Properties predicted by machine learning for real and hypothetical materials (not simulated directly):

We ran ML-r2SCAN+U and HSE06 on Ca₇Cu₈NiO₁₆ [Amm2, #38] and found that its size of hydrostatic d is 0.74 pC/N. When Mg₃Zr₂Ti₂ [Cmmm, #65] is calculated with ML-r²SCAN, the resistivity times mean free path along worst axis is 51 ×10⁻¹⁶ Ω m².